Approximate values from a learned model (not simulated directly).

ML-r2SCAN run on KMgIrI6(0001) [P312, No. 149] finished: ionization potential = 4.5 eV
ML-r2SCAN run on ZnBe7O8(010) [Cmc21, No. 36] finished: ionization potential = 6.7 eV
ML-r²SCAN+rVV10 run on RbSbOSe(010) [Cc, No. 9] finished: ionization potential = 4.4 eV
ML-r2SCAN run on RbBi4S7 [C2/m], (001) surface finished: ionization potential = 4.0 eV
ML-r2SCAN run on Rb2HfO2H2 [I4/mmm], (001) surface finished: ionization potential = 3.3 eV
ML-r²SCAN+rVV10 run on InAlSnO4(010) [Pc, No. 7] finished: ionization potential = 5.8 eV
ML-r²SCAN+rVV10 run on HgCd2Te3 [I-4m2], (001) surface finished: ionization potential = 5.5 eV
ML-r2SCAN run on Sr2PbSn(BO3)4(01-12) [R-3, No. 148] finished: ionization potential = 6.6 eV
ML-r2SCAN run on Sr2MgMoO6 [Fm-3m], (110) surface finished: ionization potential = 5.8 eV
ML-r²SCAN+rVV10 run on C8H11ClOPtS [P-1], (001) surface finished: ionization potential = 5.3 eV
ML-r²SCAN+rVV10 run on Y3Sc2In9Ga6Te30(10-11) [P-31c, No. 163] finished: ionization potential = 5.4 eV
ML-r²SCAN+U+rVV10 run on CuSnO3 (copper metastannate) [P4mm, No. 99], (110) facet finished: ionization potential = 6.8 eV
ML-r2SCAN run on Li2ZrO3 (lithium zirconium oxide) [C2/c, No. 15], (110) facet finished: ionization potential = 5.8 eV
ML-r2SCAN run on Ca4MgS5(100) [C2/m, No. 12] finished: ionization potential = 5.2 eV
ML-r²SCAN+U run on Fe2GeSb4O13 [P-1], (001) surface finished: ionization potential = 5.2 eV
ML-r2SCAN run on MgBe3Se4(102) [I-42m, No. 121] finished: ionization potential = 6.3 eV